These calculated values have been blurred a little, so none is exact

[approximate HSE06] β-Ga2O3 (C2/m), complex of aluminum at a gallium site and a gallium vacancy (remark: the host may rearrange around Al_Ga–v_Ga(-2); Al_Ga–v_Ga can rearrange into a lower defect; the host may rearrange around v_Ga(-2); v_Ga can rearrange into a lower defect): binding energy at E_F = mid-gap = -0.07 eV
[approximate HSE06] wurtzite GaN (P63mc), Li at an interstitial site adjacent to the C_N substitutional defect: binding energy (positive if they attract) (C_N(0) + Li_i(+1) → C_N–Li_i(+1)) = -0.04 eV
[approximate HSE06] zircon, ZrSiO4, La_Zr-La_Zr pair: binding energy associated with La_Zr(-1) + La_Zr(-1) → La_Zr–La_Zr(-2) = 0.1 eV
[approximate HSE06] wurtzite BeO (P63mc), lithium at a beryllium site next to the beryllium vacancy (remark: Li_Be–v_Be can rearrange into a lower defect): binding energy (attraction positive) for Li_Be(-1) + v_Be(-1) → Li_Be–v_Be(-2) = -0.28 eV
[approximate HSE06] monoclinic HfO2, nearest-neighbour configuration of the O interstitial and one Nb atom in place of a host Hf atom: stabilization energy of the pair in Nb_Hf(+1) + O_i(-2) → Nb_Hf–O_i(-1) = 0.71 eV
[approximate HSE06] monoclinic ZrO2, complex of substitutional Ca on the Zr sublattice and a Ga atom occupying a Zr site (remark: the host may rearrange around Ca_Zr–Ga_Zr(0); the host may rearrange around Ca_Zr(0)): neutral complex dissociation energy = 1.26 eV
[approximate HSE06] diamond cubic Si, Sb_Si substitutional defect as a nearest neighbour of a single Te atom replacing Si: binding energy with the Fermi level at the conduction band's bottom = 0.49 eV
[approximate HSE06] α-quartz GeO2 (P3121), one Hf atom in place of a host Ge atom and Si at a site normally held by Ge side by side: binding energy (positive if they attract) (Fermi level at the conduction band's bottom) = -0.24 eV
[approximate HSE06] zinc-blende InP, nearest-neighbour pair of a vacant In site and substitutional P on the In site (remark: P_In–v_In can rearrange into a lower defect; v_In can rearrange into a lower defect): binding energy (positive if they attract) (Fermi level at the conduction band's bottom) = 1.33 eV
[approximate HSE06] 3C-SiC, first-neighbour pair formed by an extra H atom between lattice sites and the C-on-Si substitution: binding energy (positive if they attract) (Fermi level at mid-gap) = 1.74 eV
[approximate HSE06] HfZrO4 (Pc), Al substituting for Hf adjacent to Y substituting for Hf, an ordered alloy (remark: the host may rearrange around Al_Hf–Y_Hf(0); the host may rearrange around Al_Hf(+1); the host may rearrange around Y_Hf(+1)): binding energy (positive if they attract) (Fermi level at the host's own trapped hole's level) = 1.21 eV
[approximate HSE06] alpha-quartz SiO2 (P3221), P on the Si sublattice and one O atom in an interstitial position side by side: Fermi-level-dependent binding energy at the conduction band's bottom = -0.76 eV